# Learned estimates of DFT results

glassy Ti-Sr-O (cation ratio Ti:Sr = 53:47); ML-DFT (r2SCAN) (remark: a learned potential made the glass); low-frequency dielectric constant 16.7
glassy (La0.58Ga0.42)2O3; ML-DFT (r2SCAN) (remark: a learned potential made the glass); low-frequency dielectric constant 19.8
amorphous Ge16P21Se63; ML-DFT (r2SCAN) (remark: a learned potential made the glass); low-frequency dielectric constant 8.9
amorphous Hf79Fe13Lu8 oxide; ML-DFT (r2SCAN) (remark: a learned potential made the glass); low-frequency dielectric constant 18.7